A fitted model's guesses for real and hypothetical materials (not simulated directly).

ML-r²SCAN with HSE06 band edges run on RhSn₂ on a silicon(001) substrate, with interfacial Au (remark: this method failed a lab check) finished: Ec − EF at the interface = 0.66 eV
ML-r²SCAN run on interface between largely disordered La₃Cr and amorphous alumina (remark: a learned potential made the glass; this method failed a lab check) finished: effective work function = 3.28 eV
ML-r²SCAN run on SnTi₄Sm₂O₁₃ (space group C2/m) finished: rigidity modulus = 73 GPa
ML-r²SCAN+U run on KMo(ScO4)2 (space group R-3m) finished: hole effective mass = 4.1 m₀
ML-r²SCAN run on HfC (space group Fm-3m) finished: room-temperature resistivity = 13.9 uOhm cm
ML-r²SCAN run on InEuLi₄ (space group F4̄3m) (remark: without LO-TO splitting) finished: highest phonon wavenumber at q = 0 (without LO–TO splitting) = 400 1/cm
ML-r²SCAN+rVV10 with HSE06 band edges run on yttrium fluoride (101)/aluminum carbide (0001) interface finished: valence band offset ΔEv (positive if lower in Al₄C₃) = -6.60 eV
ML-r²SCAN run on PdMnSrAs₂ (space group I4̄m2) finished: room-temperature resistivity = 78 uOhm cm